Neural-network predictions for possibly hypothetical materials (not first-principles results):

With ML-r²SCAN+rVV10, we obtain for the ZrSi₂(001)–NiAl(110) interface (remark: this method failed a lab check) a Young contact angle θY of 70 °.

With ML-r²SCAN+rVV10, we obtain for the MgF₂(101)–V(110) interface (remark: this method failed a lab check) a Young contact angle θY of 133 °.

With ML-r²SCAN+rVV10, we obtain for the ReO₃(110)–CuZn(110) interface (remark: this method failed a lab check) a Young contact angle θY of 118 °.

With ML-r²SCAN+rVV10, we obtain for the TaB(101)–W(110) interface (remark: this method failed a lab check) a Young contact angle θY of 75 °.

Calculations on the B-terminated ScB₂(0001)–Pt(001) interface with ML-r²SCAN+rVV10 (remark: this method failed a lab check) yield a Young contact angle θY of 4 °.

Calculations on the Li₃PO₄(110)–TiN(001) interface with ML-r²SCAN+rVV10 (remark: this method failed a lab check) yield a Young contact angle θY of 127 °.

With ML-r²SCAN+rVV10, we obtain for the B-terminated HfB₂(0001)–Rh(001) interface (remark: this method failed a lab check) a Young contact angle θY of 33 °.

With ML-r²SCAN+rVV10, we obtain for the TaN-terminated Ta₂N(10−11)–Ga(010) interface (remark: this method failed a lab check) a Young contact angle θY of 49 °.

With ML-r²SCAN+rVV10, we obtain for the Ni₂Si(210)–Pt(111) interface (remark: this method failed a lab check) a Young contact angle θY of 10 °.

With ML-r²SCAN+rVV10, we obtain for the ZnAl₂O₄(001)–Pb(001) interface (remark: this method failed a lab check) a Young contact angle θY of 97 °.

Calculations on the W₂B(101)–Ir(001) interface with ML-r²SCAN+rVV10 (remark: this method failed a lab check) yield a Young contact angle θY of 46 °.

With ML-r²SCAN+rVV10, we obtain for the tetragonal zirconia-structured HfO₂(001)–Cu₃Au(111) interface (remark: this method failed a lab check) a Young contact angle θY of 121 °.

With ML-r²SCAN+rVV10, we obtain for the NiGe(210)–Tl(0001) interface (remark: this method failed a lab check) a Young contact angle θY of 0 °.

Calculations on the PdCoO₂(01−12)–Mo(110) interface with ML-r²SCAN+rVV10 (remark: this method failed a lab check) yield a Young contact angle θY of 88 °.

With ML-r²SCAN+rVV10, we obtain for the V-terminated VB₂(0001)–K(110) interface (remark: this method failed a lab check) a Young contact angle θY of 0 °.

With ML-r²SCAN+rVV10, we obtain for the MoN(10−10)–Sb(0001) interface (remark: this method failed a lab check) a Young contact angle θY of 7 °.

Calculations on the HfSi₂(101)–Fe(110) interface with ML-r²SCAN+rVV10 (remark: this method failed a lab check) yield a Young contact angle θY of 71 °.

With ML-r²SCAN+rVV10, we obtain for Rh(001) on PbO(001) (litharge structure) (remark: this method failed a lab check) a Young contact angle θY of 124 °.

Calculations on the V-terminated VB₂(0001)–W(110) interface with ML-r²SCAN+rVV10 (remark: this method failed a lab check) yield a Young contact angle θY of 51 °.

With ML-r²SCAN+rVV10, we obtain for the C-terminated WC(0001)–Pb(111) interface (remark: this method failed a lab check) a Young contact angle θY of 0 °.

With ML-r²SCAN+rVV10, we obtain for Cu(111) on Ti-ended Ti2AlC(0001) (211 MAX structure) (remark: this method failed a lab check) a Young contact angle θY of 0 °.

With ML-r²SCAN+rVV10, we obtain for the diamond-structured C(001)–Sn(100) interface (remark: this method failed a lab check) a Young contact angle θY of 0 °.

With ML-r²SCAN+rVV10, we obtain for the Mo-terminated MoB₂(0001)–Cu₃Au(111) interface (remark: this method failed a lab check) a Young contact angle θY of 0 °.

With ML-r²SCAN+rVV10, we obtain for the brookite-structured TiO₂(001)–Y(0001) interface (remark: this method failed a lab check) a Young contact angle θY of 4 °.